# Learned estimates of DFT results for materials that may not exist

Calculations on TiTaSbO₆ [Pna2₁] with ML-r²SCAN yield a stiffness coefficient c12 of 85 GPa.
With ML-r²SCAN+U, we obtain for Sr2V6O13 [C2/m] a stiffness coefficient c12 of 95 GPa.
With ML-r²SCAN, we obtain for Mo₂V₃N₄ [C2/m] a stiffness coefficient c12 of 177 GPa.
With ML-r²SCAN, we obtain for V₂NbC₂ [C2/c] a stiffness coefficient c12 of 132 GPa.
Calculations on TcRh4 [Cm] with ML-r²SCAN yield a stiffness coefficient c12 of 189 GPa.
Calculations on MnNiRhPt [Pmmm] with ML-r²SCAN yield a stiffness coefficient c12 of 168 GPa.
With ML-r²SCAN, we obtain for L12 TmIn₃ a stiffness coefficient c12 of 45 GPa.
With ML-r²SCAN, we obtain for ordered Zr₀.₅Hf₁.₅B [P4/mmm] a stiffness coefficient c12 of 79 GPa.
With ML-r²SCAN, we obtain for Li₂MnZrS₄ [I-42m] a stiffness coefficient c12 of 40 GPa.
With ML-r²SCAN, we obtain for Ni₃PSe₃S [R3m] a stiffness coefficient c12 of 46 GPa.
With ML-r²SCAN, we obtain for YW₂Si₂C [P4/mmm] a stiffness coefficient c12 of 131 GPa.
Calculations on Sr4FePd3 [R32] with ML-r²SCAN yield a stiffness coefficient c12 of 29 GPa.
Calculations on Ge₃TaSe₈ [R-3m] with ML-r²SCAN+rVV10 yield a stiffness coefficient c12 of 34 GPa.
Calculations on Cs₃Mn₃Ge₂C₄O₁₈ [C2/c] with ML-r²SCAN+U yield a stiffness coefficient c12 of 31 GPa.
Calculations on Pt₂In₂O₅ [Pna2₁] with ML-r²SCAN yield a stiffness coefficient c12 of 109 GPa.
Calculations on NbSe₂S [P4/mbm] with ML-r²SCAN yield a stiffness coefficient c12 of 39 GPa.
With ML-r²SCAN, we obtain for Pt₅Mn₄Ni [P4/mmm] a stiffness coefficient c12 of 110 GPa.
Calculations on V₄CrIr₅ [P4/mmm] with ML-r²SCAN yield a stiffness coefficient c12 of 110 GPa.
With ML-r²SCAN, we obtain for Nb₆Ni₂Ir₃Pt [Ibam] a stiffness coefficient c12 of 199 GPa.
With ML-r²SCAN, we obtain for Ni₃ZnGe₂ [P6/mmm] a stiffness coefficient c12 of 102 GPa.
With ML-r²SCAN, we obtain for GaFe35Ag5Sn7 [P-3m1] a stiffness coefficient c12 of 106 GPa.
With ML-r²SCAN, we obtain for CaLa2Ge6 [P6/mmm] a stiffness coefficient c12 of 62 GPa.
Calculations on Y2Fe3PdRu4 [P-4m2] with ML-r²SCAN yield a stiffness coefficient c12 of 128 GPa.
With ML-r²SCAN+rVV10, we obtain for Ba₂Sb₂S₅ [Pca2₁] a stiffness coefficient c12 of 22 GPa.